{"compound": "LaZnAsO", "space_group": "P4/nmm", "system": "V on Zn's site", "method": "ML-r²SCAN with HSE06 band edges", "remark": "further charges may be stable", "transition level ε(1+/0) measured from the VBM [eV]": 0.60}
{"compound": "ordered inverse spinel Mg2TiO4", "system": "Sm on Mg's site", "method": "ML-HSE", "remark": "further charges may be stable; 4f levels left out", "transition level ε(1+/0) measured from the VBM [eV]": 4.30}
{"compound": "SrClF", "space_group": "P4/nmm", "system": "Y_Sr", "method": "ML-HSE", "remark": "further charges may be stable", "transition level ε(1+/0) measured from the VBM [eV]": 6.97}
{"compound": "Cu₂CdSiTeSe₃", "space_group": "Cm", "system": "Mg_Cu", "method": "ML-r²SCAN with HSE06 band edges", "remark": "further charges may be stable", "transition level ε(1+/0) measured from the VBM [eV]": 1.33}
{"compound": "Sn₄O(AsO₄)₂", "space_group": "P2₁/c", "system": "Hᵢ", "method": "ML-r²SCAN with HSE06 band edges", "remark": "further charges may be stable", "transition level ε(1+/0) measured from the VBM [eV]": 2.41}
{"compound": "CaBeO₂", "space_group": "P3₁21", "system": "Cl_O", "method": "ML-r²SCAN+rVV10 with HSE06 band edges", "remark": "further charges may be stable", "transition level ε(1+/0) measured from the VBM [eV]": 6.06}
{"compound": "BaZn₃S₄", "space_group": "I-42m", "system": "Al_Zn", "method": "ML-DD-RSH-CAM", "remark": "further charges may be stable", "transition level ε(1+/0) measured from the VBM [eV]": 3.45}
{"compound": "MgHgZn₂S₄", "space_group": "I-42m", "system": "Ta_Mg", "method": "ML-HSE", "remark": "further charges may be stable", "transition level ε(1+/0) measured from the VBM [eV]": 2.54}
{"compound": "SrGa2Si2O8", "space_group": "C2/c", "system": "Cr on Ga's site", "method": "ML-r²SCAN with HSE06 band edges", "remark": "further charges may be stable", "transition level ε(1+/0) measured from the VBM [eV]": 3.26}
{"compound": "Cd₂SnSiAs₄", "space_group": "I-4", "system": "Si_Cd", "method": "ML-HSE", "remark": "further charges may be stable", "transition level ε(1+/0) measured from the VBM [eV]": 0.86}
{"compound": "Os₂Si₃", "space_group": "Pbcn", "system": "Pt_Si", "method": "ML-HSE", "remark": "further charges may be stable", "transition level ε(1+/0) measured from the VBM [eV]": 0.50}
{"compound": "Gd4TeAu2O12", "space_group": "Pbcn", "system": "interstitial Au", "method": "ML-HSE", "remark": "further charges may be stable", "transition level ε(1+/0) measured from the VBM [eV]": 2.41}